AlBON glass (29.3 at.% Al, 15.1 at.% B, 34 at.% O and 21.7 at.% N) / ML-r2SCAN+rVV10 (remark: a learned potential made the glass) / dens.: 2.80 g cm⁻³
Ta3Be4SnRu5 (space group P4/mmm), neutral Ru vacancy, Ru-rich / ML-r2SCAN / formation energy: 2.32 eV
amorphous Fe69B9Co13Ti9 / ML-r2SCAN (remark: a learned potential made the glass) / dens.: 7.36 g cm⁻³
Cd4RaSi6Se17(100) surface (space group #225), from the bulk band edges / ML-r2SCAN+rVV10 / ionization energy: 5.84 eV
dilithium cyanamide (space group #139), magnesium at the lithium position / ML-r2SCAN with HSE06 band edges (remark: further charges may be stable) / donor level (+/0) above Ev: 4.10 eV
Cs6K4Eu3VF24 (space group Pm) / ML-r2SCAN and HSE06 / electronic dielectric constant: 2.11
BiHgO3 (bismuth mercury oxide) (space group #167) / ML-HSE06 with spin-orbit coupling / predicted band gap: 0.00 eV
cubic IrP3 (110)/tetragonal Si3Ge (112) [diamond structure (110)] heterointerface / ML-r2SCAN+rVV10 with HSE06 band edges / hole barrier from IrP3 into Si3Ge: 0.79 eV